Machine-learning estimates, not calculations

## TbHg(100) (Pm-3m)/PtGe(001) (Pnma) interface
ML-estimated r2SCAN+rVV10 results
interface separation energy: 3.19 J m⁻²

## Al(100) (Fm-3m)/Mg3NF3(100) (Pm-3m) interface
ML-estimated r2SCAN+rVV10 results
remark: this method failed a lab check: work of separation
interface separation energy: 0.77 J m⁻²

## Pm-3m Ti3AlC(100) on I-4 Ni3P(110)
ML-estimated r2SCAN+rVV10 results
interface separation energy: 3.85 J m⁻²

## Pt2Si3(0001) (P63/mmc)/TaP(103) (I41md) interface
ML-estimated r2SCAN+rVV10 results
interface separation energy: 2.29 J m⁻²

## ZnS(111)A (F-43m)/Cs2SnCl6(111) (Fm-3m) interface
ML-estimated r2SCAN+rVV10 results
interface separation energy: 0.38 J m⁻²

## Fm-3m KI(110) on P21/m ZrS3(001)
ML-estimated r2SCAN+rVV10 results
interface separation energy: 0.24 J m⁻²

## NbAs(101) (I41md)/CdSnAs2(100) (I-42d) interface
ML-estimated r2SCAN+rVV10 results
remark: this method failed a lab check: work of separation
interface separation energy: 1.72 J m⁻²

## Pm(0001) (P63/mmc)/Pt2Si(100) (I4/mmm) interface
ML-estimated r2SCAN+rVV10 results
interface separation energy: 3.36 J m⁻²

## Al(110) (Fm-3m)/SnO2(110) (P42/mnm) interface
ML-estimated r2SCAN+rVV10 results
remark: this method failed a lab check: work of separation
interface separation energy: 2.09 J m⁻²

## Nb(111) (Im-3m)/Ni(100) (Fm-3m) interface
ML-estimated r2SCAN+rVV10 results
interface separation energy: 4.5 J m⁻²

## HfB2(11-20) (P6/mmm)/La(0001) (P63/mmc) interface
ML-estimated r2SCAN+rVV10 results
interface separation energy: 3.41 J m⁻²

## Ti3SiC2(0001) (P63/mmc)/V3S(101) (I-42m) interface
ML-estimated r2SCAN+rVV10 results
interface separation energy: 3.73 J m⁻²

## P6422 TaSi2(10-10) on P63/mmc Be(10-10)
ML-estimated r2SCAN+rVV10 results
interface separation energy: 2.95 J m⁻²

## TaC(100) (Fm-3m)/GeTe(100) (Fm-3m) interface
ML-estimated r2SCAN+rVV10 results
remark: this method failed a lab check: work of separation
interface separation energy: 0.85 J m⁻²

## Mo(110) coating on zinc blende-type SiC(110)
ML-estimated r2SCAN+rVV10 results
remark: this method failed its lab check
work of interfacial separation per unit area: 4.04 J m⁻²

## Cu(110) (Fm-3m)/ZrSi2(001) (Cmcm) interface
ML-estimated r2SCAN+rVV10 results
interface separation energy: 2.98 J m⁻²

## GaN(10-10) (P63mc)/KF(100) (Fm-3m) interface
ML-estimated r2SCAN+rVV10 results
interface separation energy: 0.59 J m⁻²

## Pd4Se(110) (P-421c)/WC(10-11) (P-6m2) interface
ML-estimated r2SCAN+rVV10 results
interface separation energy: 4.37 J m⁻²

## IrO2(110) (P42/mnm)/CoSi(100) (P213) interface
ML-estimated r2SCAN+rVV10 results
interface separation energy: 2.85 J m⁻²

## La(111) (Fm-3m)/HfRu(100) (Pm-3m) interface
ML-estimated r2SCAN+rVV10 results
interface separation energy: 4.43 J m⁻²

## Cr3C(001) (Pnma)/ErMg(110) (Pm-3m) interface
ML-estimated r2SCAN+rVV10 results
interface separation energy: 3.63 J m⁻²

## Pd(001) coating on PtSi(011)
ML-estimated r2SCAN+rVV10 results
remark: this method has passed no lab check, and failed one on pairs that react
work of interfacial separation per unit area: 3.87 J m⁻²

## TaN(10-11) (P-6m2)/Ta2Ni(110) (I4/mcm) interface
ML-estimated r2SCAN+rVV10 results
interface separation energy: 4.71 J m⁻²

## Co2AlSi2(11-20) (P-3m1)/LaSn3(100) (Pm-3m) interface
ML-estimated r2SCAN+rVV10 results
interface separation energy: 2.04 J m⁻²

## HoS(100) (Fm-3m)/YGe3(010) (Cmcm) interface
ML-estimated r2SCAN+rVV10 results
interface separation energy: 2.3 J m⁻²

## I4/m Nb4N5(100) on Im-3m W(110)
ML-estimated r2SCAN+rVV10 results
interface separation energy: 3.53 J m⁻²

## ZrTe3(10-1) (P21/m)/YScO3(100) (Pnma) interface
ML-estimated r2SCAN+rVV10 results
remark: this method failed a lab check: work of separation
interface separation energy: 0.93 J m⁻²

## NiAl(110) coating on AlN(10−10)
ML-estimated r2SCAN+rVV10 results
remark: this method failed its lab check
work of interfacial separation per unit area: 2.27 J m⁻²

## Pa(101) (I4/mmm)/AgAlO2(11-20) (P63/mmc) interface
ML-estimated r2SCAN+rVV10 results
remark: this method failed a lab check: work of separation
interface separation energy: 3.6 J m⁻²

## Ir(111) on Nb-ended NbB2(0001) (aluminium diboride structure)
ML-estimated r2SCAN+rVV10 results
remark: this method has passed no lab check, and failed one on pairs that react
work of interfacial separation per unit area: 6.34 J m⁻²

## I4/mcm CuAl2(110) on P3121 IrGe4(0001)
ML-estimated r2SCAN+rVV10 results
interface separation energy: 2.3 J m⁻²

## P63/mmc Zn(0001) on I4/mmm Gd2BiO2(101)
ML-estimated r2SCAN+rVV10 results
interface separation energy: 0.82 J m⁻²